Surrogate-model predictions

With estimated r²SCAN+rVV10, we obtain for AgCl(100) [Fm-3m] on top of GdScO3(001) [Pnma] a work per unit area to separate the interface into two free surfaces of 0.98 J m-2.

Calculations on BiVO4(010) [Pbcn] on top of K2Pt(110) [Fm-3m] with estimated r²SCAN+rVV10 yield a work per unit area to separate the interface into two free surfaces of 0.79 J m-2.

With estimated r²SCAN+rVV10, we obtain for Cmcm ScGe(001) on P4/nmm LaSF(001) (remark: this method failed a lab check: work of separation) a work per unit area to separate the interface into two free surfaces of 0.93 J m-2.

Calculations on NdZn(110) [Pm-3m] on top of TiB(001) [Pnma] with estimated r²SCAN+rVV10 yield a work per unit area to separate the interface into two free surfaces of 3.16 J m-2.

With estimated r²SCAN+rVV10, we obtain for Mo3Ge(100) [Pm-3n] on top of V3S(110) [I-42m] a work per unit area to separate the interface into two free surfaces of 3.69 J m-2.

With estimated r²SCAN+rVV10, we obtain for Fm-3m CoSi2(110) on P42/mnm IrO2(110) a work per unit area to separate the interface into two free surfaces of 3.11 J m-2.

With estimated r²SCAN+rVV10, we obtain for YPt2(111) [Fd-3m] on top of ZrRu(111) [Pm-3m] a work per unit area to separate the interface into two free surfaces of 3.61 J m-2.

Calculations on Rb2Se(110) [Fm-3m] on top of CaCN2(11-20) [R-3m] with estimated r²SCAN+rVV10 yield a work per unit area to separate the interface into two free surfaces of 0.72 J m-2.

Calculations on I4/mmm HfH2(112) on P-6m2 NbN(10-11) with estimated r²SCAN+rVV10 yield a work per unit area to separate the interface into two free surfaces of 3.18 J m-2.

With estimated r²SCAN+rVV10, we obtain for Fm-3m Na2Te(110) on Pnma BaI2(100) a work per unit area to separate the interface into two free surfaces of 0.32 J m-2.

With estimated r²SCAN+rVV10, we obtain for Ag(111) on Si3N4(0001) (β-silicon nitride structure) (remark: this method failed its lab check) a reversible work per unit area to separate the interface into two free surfaces of 1.01 J m-2.

With estimated r²SCAN+rVV10, we obtain for GeTe(100) [Fm-3m] on top of ScNiBi(100) [F-43m] a work per unit area to separate the interface into two free surfaces of 1.74 J m-2.